Estimated by a model fitted to DFT

{"formula": "Fm-3m NdSe(100) on Pnma BiCuS2(001)", "xc": "ML-estimated r2SCAN+rVV10", "remark": "this method failed a lab check: work of separation", "interface separation energy [J/m²]": 1.4}
{"formula": "tetragonal Hf3Si2(110)/orthorhombic LaFeO3(110) stack", "xc": "ML-estimated r2SCAN+rVV10", "remark": "this method failed a lab check: work of separation", "interface separation energy [J/m²]": 3}
{"formula": "Al(111)–Ga-terminated Ti2GaC(0001) interface", "xc": "ML-estimated r2SCAN+rVV10", "remark": "this method has passed no lab check, and failed one on pairs that react", "work of interfacial separation per unit area [J/m²]": 2.1}
{"formula": "tetragonal TaO2(100)/tetragonal LaOF(001) stack", "xc": "ML-estimated r2SCAN+rVV10", "remark": "this method failed a lab check: work of separation", "interface separation energy [J/m²]": 1.9}
{"formula": "P63/mcm Hf5Si3(0001) on Fm-3m PtIn2(111)", "xc": "ML-estimated r2SCAN+rVV10", "interface separation energy [J/m²]": 3.4}
{"formula": "orthorhombic RuB2(100)/body-centered cubic Nb(110) stack", "xc": "ML-estimated r2SCAN+rVV10", "interface separation energy [J/m²]": 5}
{"formula": "R-3m KHoS2(0001) on R-3m RbDyS2(0001)", "xc": "ML-estimated r2SCAN+rVV10", "interface separation energy [J/m²]": 1.3}
{"formula": "cubic NbC(100)/orthorhombic Nb2C(100) stack", "xc": "ML-estimated r2SCAN+rVV10", "interface separation energy [J/m²]": 3.4}
{"formula": "rhombohedral NiS(10-11)/cubic Pd3Sn(111) stack", "xc": "ML-estimated r2SCAN+rVV10", "interface separation energy [J/m²]": 2}
{"formula": "tetragonal NbPd3(112)/tetragonal TiH2(101) stack", "xc": "ML-estimated r2SCAN+rVV10", "interface separation energy [J/m²]": 2.9}
{"formula": "Zr(0001)–Ta-terminated ε-TaN-type TaN(0001) interface", "xc": "ML-estimated r2SCAN+rVV10", "remark": "this method has passed no lab check, and failed one on pairs that react", "work of interfacial separation per unit area [J/m²]": 4.7}
{"formula": "trigonal Ti2O(01-11)/monoclinic Nb2Se(100) stack", "xc": "ML-estimated r2SCAN+rVV10", "interface separation energy [J/m²]": 2.4}